# Estimates from a network trained on simulations for materials that may not exist (not first-principles results)

ML-r2SCAN meta-GGA run on Sr3TiSi2O9 (Cc), (31-1) surface finished: ionization potential = 6.01 eV
ML-r2SCAN meta-GGA run on Rb₄BiSb₃ (#4), (10-1)-oriented surface finished: ionization potential = 2.47 eV
ML-r2SCAN meta-GGA run on LiBaAgSiS₄ (#82), (102)-oriented surface finished: ionization potential = 4.95 eV
ML-r2SCAN+rVV10 run on Sn3TeS2 (P21/c), (010) surface finished: ionization potential = 4.63 eV
ML-r2SCAN meta-GGA run on K₄NaH₅ (#166), (0001)-oriented surface finished: ionization potential = 3.36 eV
ML-r2SCAN meta-GGA run on La₅LuZr₂Se₂O₁₁ (#19), (102)-oriented surface finished: ionization potential = 4.27 eV
ML-r2SCAN+rVV10 run on Tb₄Si₃S₁₂ (#14), (100)-oriented surface (remark: 4f levels left out) finished: ionization potential = 6.18 eV
ML-r2SCAN meta-GGA run on Sr3CdO4 (I-43m), (110) surface finished: ionization potential = 3.76 eV
ML-r2SCAN meta-GGA run on La2HfO5 (Cmcm), (010) surface finished: ionization potential = 5.55 eV
ML-r2SCAN meta-GGA run on Zn5Cd10Se6O9 (R-3), (21-31) surface finished: ionization potential = 5.65 eV
ML-r2SCAN meta-GGA run on LiZnBeAlS₄ (#7), (011)-oriented surface finished: ionization potential = 6.41 eV
ML-r2SCAN+rVV10 run on HfSe₂ (#227), (210)-oriented surface finished: ionization potential = 5.63 eV
ML-r2SCAN+U run on Cd₆Si₂GeO₁₂ (#155), (12-32)-oriented surface finished: ionization potential = 6.31 eV
ML-r2SCAN meta-GGA run on MgScReN₄ (#62), (110)-oriented surface finished: ionization potential = 5.58 eV
ML-r2SCAN meta-GGA run on GaAsO₃ (#148), (0001)-oriented surface finished: ionization potential = 6.19 eV
ML-r2SCAN meta-GGA run on MgAlSbS (#33), (010)-oriented surface finished: ionization potential = 5.16 eV
ML-r2SCAN meta-GGA run on LiSi₂P₃ (#36), (010)-oriented surface finished: ionization potential = 5.41 eV
ML-r2SCAN meta-GGA run on RbNaGeO₃ (#1), (-111)-oriented surface finished: ionization potential = 4.53 eV
ML-r2SCAN meta-GGA run on CdZn₄O₅ (#82), (120)-oriented surface finished: ionization potential = 5.86 eV
ML-r2SCAN+rVV10 run on orthorhombic perovskite BaHfS₃, (100)-oriented surface finished: ionization potential = 6.23 eV
ML-r2SCAN meta-GGA run on Ge₂As₂S₇ (#14), (001)-oriented surface finished: ionization potential = 6.44 eV
ML-r2SCAN meta-GGA run on Cs₂Cr₂O₇ (#4), (001)-oriented surface finished: ionization potential = 6.56 eV
ML-r2SCAN meta-GGA run on ZnAlON (#14), (100)-oriented surface finished: ionization potential = 5.49 eV
ML-r2SCAN meta-GGA run on CrIn₆O₁₂ (#5), (20-1)-oriented surface finished: ionization potential = 6.83 eV